Machine-learning estimates, not calculations

Q: What does ML-r2SCAN+rVV10 give for the α-V$_3$S (110)/tetragonal Nb$_3$B$_2$ (110) interface?
A: The ideal work of separation is 4.18 J/m^2.

Q: What does ML-r2SCAN+rVV10 give for the fcc Pt (110)/monoclinic Nb$_2$Se$_3$ (10-1) interface?
A: The ideal work of separation is 1.86 J/m^2.

Q: What does ML-r2SCAN+rVV10 give for Y (0001) on top of fluorite-structured CdF$_2$ (111) (remark: this method failed a lab check: a work of adhesion's change between two substrates)?
A: The ideal work of separation is 3.2 J/m^2.

Task: estimate the ML-r2SCAN+rVV10 result for the cubic Nb$_3$Pt (100)/cubic CoSi$_2$ (110) interface.
Answer: ideal work of separation 4.24 J/m^2